Within ML-HSE06, a-Si–Al–Y–O–N (27.1 at.% Si, 5.6 at.% Al, 4.5 at.% Y, 50.3 at.% O and 12.6 at.% N) (remark: a learned potential made the glass) is found to have a predicted gap with tail states of 4.8 eV.

Within ML-r2SCAN, a-Al–Si–Ti–O (26.4 at.% Al, 9.4 at.% Si, 1.9 at.% Ti and 62.3 at.% O) (remark: a learned potential made the glass) is found to have a predicted gap with tail states of 3.3 eV.

a-GaGeSe (atomic ratio Ga:Ge:Se = 15:11:74) was studied in ML-HSE06 (remark: a learned potential made the glass), where its predicted gap without tail states equals 2.1 eV.

Within ML-r2SCAN, a-Y–Al–Ta–Si–O (12.5 at.% Y, 10.7 at.% Al, 8.9 at.% Ta, 3.6 at.% Si and 64.3 at.% O) (remark: a learned potential made the glass) is found to have a predicted gap with tail states of 4.1 eV.

Within ML-HSE06, amorphous In21Te79 (remark: a learned potential made the glass) is found to have a predicted gap without tail states of 1.3 eV.

a-Mg–Si–La–O (23.8 at.% Mg, 15 at.% Si, 2.9 at.% La and 58.2 at.% O) was studied in ML-HSE06 (remark: a learned potential made the glass), where its predicted gap with tail states equals 5.3 eV.

amorphous Mg63As37 oxynitride with 9% N was studied in ML-HSE06 (remark: a learned potential made the glass), where its predicted gap with tail states equals 4.1 eV.

Within ML-r2SCAN, a-Si–Y–O–N (30 at.% Si, 7.5 at.% Y, 45 at.% O and 17.5 at.% N) (remark: a learned potential made the glass) is found to have a predicted gap with tail states of 3.7 eV.

Within ML-r2SCAN+D3, a-GeAsSbTeSe (atomic ratio Ge:As:Sb:Te:Se = 10:33:16:28:13) (remark: a learned potential made the glass) is found to have a predicted gap without tail states of 1.1 eV.

a-Al–La–O (23.6 at.% Al, 16.4 at.% La and 60 at.% O) was studied in ML-r2SCAN (remark: a learned potential made the glass), where its predicted gap with tail states equals 4.1 eV.

a-SiAsTe (atomic ratio Si:As:Te = 47:19:34) was studied in ML-r2SCAN+D3 (remark: a learned potential made the glass), where its predicted gap without tail states equals 1.4 eV.

Within ML-HSE06, a-Si–Sc–O–N (26.8 at.% Si, 8.9 at.% Sc, 58.4 at.% O and 5.8 at.% N) (remark: a learned potential made the glass) is found to have a predicted gap with tail states of 4.9 eV.